These calculated values have been blurred a little, so none is exact

compound & symmetry & system & functional & remark & result \\
\hline
monoclinic HfO2 & - & strontium atom occupying a hafnium site next to an extra, interstitial copper atom & approximate HSE06 & - & transition level above valence band (+2/+1) 0.35 eV \\
4H-SiC & P63mc & 1NN complex of the Cl-on-C substitution with Mg substituting for Si & approximate HSE06 & - & +1/0 ionization level above the VBM 2.88 eV \\
bixbyite In2O3 & - & 1NN complex of the In monovacancy with Ga on the In sublattice & approximate HSE06 & - & ε(-1/-3) above the valence band maximum 2.21 eV \\
alpha-GaN & - & Zn at a site normally held by Ga in the first coordination shell of an extra F atom between lattice sites & approximate HSE06 & Zn_Ga–F_i can rearrange into a lower defect & ε(0/-1) above the valence band maximum 0.86 eV \\
cubic BAs & F-43m & C substituting for As adjacent to C occupying one As site & approximate HSE06 & - & position of the 0/-2 level above the VBM 0.38 eV \\
silicon & - & Al on Si's site next to Al on Si's site & approximate HSE06 & - & energy of the -1/-2 transition above the valence band top 0.83 eV \\
fluorite CaF2 & - & Y at a Ca site beside O replacing a F atom & approximate HSE06 & the host may rearrange around O_F–Y_Ca(+2) & +2/+1 level, VBM-referenced 1.72 eV \\
zircon-type HfSiO4 & - & La_Hf-P_Si complex & approximate HSE06 & - & 0/-2 ionization level above the VBM 5.78 eV \\